Nb3Pt(110)/WS2(0001) | ML-r2SCAN+rVV10 with HSE06 band edges (remark: this method failed a lab check) | electron barrier: 0.6 eV